These notes report only estimates from a machine-learned model of what the named methods would give, not calculations or measurements. Some random noise has been added.

Turning to the RhSi/Ge(001) heterointerface hosting the Zr interstitial (remark: an idealized interface), the estimated r2SCAN best-site segregation energy amounts to -3.4 eV.
Our estimated HSE06 estimate of the binding energy (neutral pair relative to its separate neutral parts, positive if bound) for an extra S atom on the monolayer adjacent to As occupying one Mo site in monolayer MoSe2 is 1.3 eV.
For a system consisting of a dopant-vacancy complex of composition Sb2PV in germanium, the estimated HSE06 total binding energy (neutral cluster relative to all its separate neutral parts, positive if bound) is 4.25 eV.
The estimated r2SCAN value of the work of separation for the NiAl(110)/WSi2(001) (molybdenum disilicide structure) junction incorporating 6.1e14 Cl atoms per square centimetre (remark: not checked against measurements) is about 0.2 J/m².
For the C_i defect directly beside substitutional Cl in Si, the association energy (energy released on pairing, with all species neutral) expected from estimated HSE06 is 2.41 eV.
The estimated HSE06 result for the defect-pair binding energy of the nearest-neighbour configuration of Al at an interstitial site and B at a site normally held by Si in SiGe (remark: all defects neutral) is about 1.6 eV.
The short answer is that the estimated HSE06 binding energy (cost of moving the two defects far apart, all species neutral) for an extra H atom between lattice sites in the first coordination shell of a single Br atom replacing O in rock-salt MgO is about 0.3 eV.
The estimated HSE06 number for the overall cluster binding energy (all species neutral, positive when more stable than the fully separated parts) of the vacancy-centred SiBi3V cluster in Ge is about 4.7 eV.
